Machine-learning estimates, not calculations

* InGaZnO₄ [P2/m], barium-silver pair (Ba_In–Ag_Ga), an ordered alloy: estimated DFT-HSE06 binding energy (energy released on pairing) for (Ag_Ga–Ba_In)[−3] from Ag_Ga[−2] + Ba_In[−1] -0.48 eV
* wurtzite GaN, chromium-tin pair (Crᵢ–Sn_Ga): ML-estimated DFT-HSE06 binding energy (energy released on pairing) for (Sn_Ga–Crᵢ)[0] from Sn_Ga[+1] + Crᵢ[0] + e⁻ 0.16 eV
* monoclinic HfO₂ [P2₁/c], vacancy-iodine pair (Va_Hf–I_O): ML-predicted DFT-HSE06 binding energy (energy released on pairing) for (I_O–Va_Hf)[+5] from I_O[+4] + Va_Hf[+1] 6.6 eV
* monoclinic ZrO₂, oxygen-cobalt pair (Oᵢ–Coᵢ): ML-DFT-HSE06 binding energy (energy released on pairing) for Fermi level at the host's own trapped hole's level -1.29 eV
* 4H-SiC, zinc-ruthenium pair (Zn_C–Ru_C): ML-DFT-HSE06 binding energy (energy released on pairing) for (Ru_C–Zn_C)[+3] from Ru_C[+3] + Zn_C[0] 1.75 eV
* monoclinic Ga₂O₃, titanium-molybdenum pair (Ti_Ga–Mo_Ga): surrogate DFT-HSE06 binding energy (energy released on pairing) for Fermi level at the host's own trapped hole's level -1 eV
* cubic GaAs, zinc-carbon pair (Zn_Ga–C_Ga): ML-predicted DFT-HSE06 binding energy (energy released on pairing) for neutral defects 1.69 eV
* diamond cubic Si [Fd3̄m], vanadium in an interstitial position next to carbon in an interstitial position: ML-predicted DFT-HSE06 binding energy (energy released on pairing) for (Cᵢ–vanadiumᵢ)[+1] from Cᵢ[0] + vanadiumᵢ[+1] 2.08 eV